# Neural-network predictions for materials that may not exist (not simulated directly)

Calculations on CoBiO3 (space group C2/m) with ML-PBEsol+U yield a static dielectric constant of 34.8. Calculations on CaAg₂Zn (space group Pnma) with ML-r2SCAN meta-GGA yield a plasma frequency of 4.37 eV. With ML-r²SCAN+rVV10, we obtain for Cs₄Zn₆S₅ (space group P31m) (at 300 K) an isotopically pure lattice thermal conductivity of 0.90 W/(m K). Calculations on the (101) surface of AlGeBi (space group P2/m) with ML-RPBE yield an adsorption energy of CO by RPBE of -0.24 eV. Calculations on glassy As₀.₀₈Sb₀.₁₄Se₀.₇₈ with ML-r²SCAN+D3 (remark: a learned potential made the glass) yield a predicted gap without tail states of 1.24 eV. Calculations on a film of V(110) on Zr-terminated orthorhombic perovskite-structured CaZrO₃(010) with ML-r²SCAN+rVV10 with HSE06 band edges yield an electron barrier of 1.49 eV. Calculations on amorphous Si63K37 oxide with ML-r²SCAN+rVV10 (remark: a learned potential made the glass) yield a formation energy of -2.81 eV/atom. Calculations on MnCo₂Au (space group P4/mmm) with ML-r2SCAN meta-GGA yield a plasma frequency of 5.58 eV.